Machine-learning estimates, not calculations

| crystal | method | remark | result |
|---|---|---|---|
| tetragonal TaTe4(110)/tetragonal CoPt(101) interface | ML-r2SCAN+rVV10 | - | work per unit area to separate the interface into two free surfaces 1.43 J m-2 |
| B2 NdCd(100)/cubic CoO(100) interface | ML-r2SCAN+rVV10 | this method failed a lab check: work of separation | work per unit area to separate the interface into two free surfaces 1.78 J m-2 |
| tetragonal Hf2Ge(101)/tetragonal MnIr(112) interface | ML-r2SCAN+rVV10 | - | work per unit area to separate the interface into two free surfaces 4.01 J m-2 |
| C2/m NbTe2(10-1) on R-3m BaTiF6(10-10) | ML-r2SCAN+rVV10 | this method failed a lab check: work of separation | work per unit area to separate the interface into two free surfaces 0.22 J m-2 |
| B2 NdCd(100)/hexagonal Ta3AlC2(0001) interface | ML-r2SCAN+rVV10 | - | work per unit area to separate the interface into two free surfaces 3.18 J m-2 |
| hexagonal Ru(10-10)/tetragonal Sn(110) interface | ML-r2SCAN+rVV10 | - | work per unit area to separate the interface into two free surfaces 3.47 J m-2 |
| cubic TmAu(110)/rhombohedral Ni3S2(01-12) interface | ML-r2SCAN+rVV10 | - | work per unit area to separate the interface into two free surfaces 2.9 J m-2 |
| orthorhombic perovskite GdGaO3(001)/monoclinic Cu2GeSe3(010) interface | ML-r2SCAN+rVV10 | - | work per unit area to separate the interface into two free surfaces 1.28 J m-2 |
| rhombohedral B13C2(0001)/rhombohedral ZnSnF6(01-12) interface | ML-r2SCAN+rVV10 | this method failed a lab check: work of separation | work per unit area to separate the interface into two free surfaces 1.11 J m-2 |
| 3C-Ag(100)/cubic CuCl(110) interface | ML-r2SCAN+rVV10 | this method failed a lab check: work of separation | work per unit area to separate the interface into two free surfaces 0.87 J m-2 |
| R-3m CaCN2(11-20) on Fm-3m AgCl(110) | ML-r2SCAN+rVV10 | - | work per unit area to separate the interface into two free surfaces 0.71 J m-2 |
| P63mc InN(0001)A on F-43m BeS(111)B | ML-r2SCAN+rVV10 | - | work per unit area to separate the interface into two free surfaces 3.9 J m-2 |
| hexagonal Zr(10-10)/hexagonal NiAs(10-11) interface | ML-r2SCAN+rVV10 | - | work per unit area to separate the interface into two free surfaces 4.01 J m-2 |
| Fm-3m Cu(100) on P6/mmm YCu5(0001) | ML-r2SCAN+rVV10 | - | work per unit area to separate the interface into two free surfaces 3.44 J m-2 |
| trigonal ZrTe2(0001)/γ-Ni(100) interface | ML-r2SCAN+rVV10 | - | work per unit area to separate the interface into two free surfaces 1.65 J m-2 |
| Fm-3m Ag(110) on Fd-3m Mg2GeO4(111) | ML-r2SCAN+rVV10 | this method failed a lab check: work of separation | work per unit area to separate the interface into two free surfaces 1.3 J m-2 |
| P-62m TaN(10-10) on Pmmn Cu3Al(100) | ML-r2SCAN+rVV10 | - | work per unit area to separate the interface into two free surfaces 3.2 J m-2 |
| La2SiO5(−101) (X1 oxyorthosilicate structure) with a CoAl(110) overlayer | ML-r2SCAN+rVV10 | this method failed a lab check: a work of adhesion's change between two substrates | reversible work per unit area to separate the interface into two free surfaces 1.26 J m-2 |
| tetragonal Nb5Si3(101)/tetragonal Mo5Ge3(101) interface | ML-r2SCAN+rVV10 | - | work per unit area to separate the interface into two free surfaces 5.05 J m-2 |
| CrSi2-type NbGe2(10-10)/hexagonal Hf(0001) interface | ML-r2SCAN+rVV10 | - | work per unit area to separate the interface into two free surfaces 3.79 J m-2 |
| orthorhombic La2TiO5(001)/cubic CeO2(110) interface | ML-r2SCAN+rVV10 | - | work per unit area to separate the interface into two free surfaces 2.24 J m-2 |
| Bi2O3(010) (bismite structure) with a CoAl(110) overlayer | ML-r2SCAN+rVV10 | this method failed a lab check: a work of adhesion's change between two substrates | reversible work per unit area to separate the interface into two free surfaces 1.16 J m-2 |
| rhombohedral KLaTe2(10-11)/tetragonal La2O2Te(103) interface | ML-r2SCAN+rVV10 | - | work per unit area to separate the interface into two free surfaces 0.69 J m-2 |
| pyrochlore Bi2Ru2O7(111)/orthorhombic Cu2SnTe3(101) interface | ML-r2SCAN+rVV10 | - | work per unit area to separate the interface into two free surfaces 1.2 J m-2 |